Machine-learning estimates for known or invented materials (not calculations)

| Formula | Space group | Functional | Predicted hydrostatic deformation potential of the gap (dE_g/dlnV) [eV] |
|---|---|---|---|
| orthorhombic CoGeTe | Pbca | ML-r2SCAN | 0.0 |
| Rb2CdBr4 | P21/c | ML-r2SCAN+rVV10 | 0.6 |
| monoclinic KSbH2SO3 | P21/c | ML-r2SCAN | -0.3 |
| I12H8Te2 | P21 | ML-r2SCAN+rVV10 | 1.2 |